Machine-learning estimates, not calculations

## aluminum(001) on an yttrium oxide (110) substrate
ML-predicted r2SCAN+rVV10 results
remark: this method failed a lab check: a work of adhesion's change between two substrates
work of separation: 1.27 J/m²

## tungsten carbide (10-11)/silver(111) stack
ML-predicted r2SCAN+rVV10 results
work of separation: 2.73 J/m²